ML estimates for materials that may not exist (not simulated directly):

When monolayer α-In2Se3 (octahedral In down) on VTe2 is calculated with ML-r²SCAN+rVV10, the unrelaxed work of separation W_sep is 0.26 J/m².

When the VTe₂/ML SnS contact is calculated with ML-r²SCAN+rVV10, the unrelaxed work of separation W_sep is 0.35 J/m².

We ran ML-r²SCAN+rVV10 on the Cr (110)/ML HfSe₂ contact and found that its unrelaxed work of separation W_sep is 1.88 J/m².

When the TiSe₂/ML PbI₂ contact is calculated with ML-r²SCAN+rVV10, the unrelaxed work of separation W_sep is 0.20 J/m².

When the ZrTe₂/ML BiOBr contact is calculated with ML-r²SCAN+rVV10, the unrelaxed work of separation W_sep is 0.21 J/m².

We ran ML-r²SCAN+rVV10 on the PdBi₂/ML ZrS₃ contact and found that its unrelaxed work of separation W_sep is 0.36 J/m².

When the Ti (0001)/ML InSe contact is calculated with ML-r²SCAN+rVV10, the unrelaxed work of separation W_sep is 5.13 J/m².

We ran ML-r²SCAN+rVV10 on the Cd (0001)/ML ZrS₂ contact and found that its unrelaxed work of separation W_sep is 0.59 J/m².

When monolayer WSSe (S side down) on NiAl(110) is calculated with ML-r²SCAN+rVV10, the unrelaxed work of separation W_sep is 0.65 J/m².

When the Ti₂CCl₂/ML HfS₂ contact is calculated with ML-r²SCAN+rVV10, the unrelaxed work of separation W_sep is 0.24 J/m².

We ran ML-r²SCAN+rVV10 on the Sn (100)/ML α-In₂Se₃ (octahedral In down) contact and found that its unrelaxed work of separation W_sep is 0.46 J/m².

When the Ag (111)/ML MoSi₂N₄ contact is calculated with ML-r²SCAN+rVV10, the unrelaxed work of separation W_sep is 0.45 J/m².